Learned estimates of DFT results for known or invented materials.

Task: estimate the ML-r2SCAN on a learned potential's paths result for Ba migration by the interstitial mechanism in Ba2SrFeN3 [P-1] (charge: 3, path: the easiest).
Answer: E_m 0.56 eV

Q: What does ML-r2SCAN give for the (213) surface of Cr5Al [P4/mmm]?
A: The work function φ is 4.08 eV.

Q: What does ML-r2SCAN give for a crystalline Hf₃Ti gate electrode on a-Al₂O₃ (remark: a learned potential made the glass)?
A: The W_sep (unrelaxed) is 4.18 J m-2.

Q: What does ML-r2SCAN give for Tl₂TaF₇ [C2/c]?
A: The CBM effective mass is 4.1 m_e.

Q: What does ML-HSE06 give for VCr2Ge2Te7 [C2/m]?
A: The estimated E_g is 0.00 eV.

Q: What does ML-r2SCAN+rVV10 with HSE06 band edges give for Li on Hg's site in Mg2HgTe3 [Cc] (in the growth that favours it most) (remark: further charges may be stable)?
A: The E_form (E_F at midgap) is 0.24 eV.

Task: estimate the ML-r2SCAN result for the (011̄2) YThGe₂ surface [P3m1].
Answer: E_surf 1.00 J m-2

Q: What does ML-r2SCAN give for a neutral Bi vacancy in AuBi2 [Pa-3] (Bi-rich)?
A: The E_form is 1.03 eV.

Q: What does ML-r2SCAN give for La₄Pd₃Ga [Pmm2]?
A: The plasma frequency ω_p is 3.20 eV.

Q: What does ML-r2SCAN give for Ba₇Au₂Al₂ [P3̄m1]?
A: The plasma frequency ω_p is 1.68 eV.

Q: What does ML-r2SCAN give for a crystalline Ni₃Mo gate electrode on a-SiO₂ (remark: a learned potential made the glass; this method failed a lab check)?
A: The effective work function is 4.48 eV.

Task: estimate the ML-r2SCAN+rVV10 result for Si3BPd4Rh4 [Pmmn].
Answer: estimated E_g 0.00 eV